Surrogate-model predictions

| formula | space group | case | theory | remark | ε(+1/0) referenced to the valence band edge [eV] |
|---|---|---|---|---|---|
| wurtzite GaN | P63mc | Ca at a Ga site next to a W_Ga substitution | ML-predicted HSE06 | shallow levels aren't counted | 2.38 |